Surrogate-model predictions

When Zn_Si-C_i in alpha-quartz silica is calculated with ML-estimated HSE06, the binding energy (positive if they attract) (Zn_Si(-2) + C_i(+1) → Zn_Si–C_i(-1)) is 3.23 eV.

We ran ML-predicted HSE06 on C on S's site next to Si on S's site in zinc-blende ZnS in F-43m and found that its binding energy (positive if they attract) (between neutral defects) is 1.56 eV.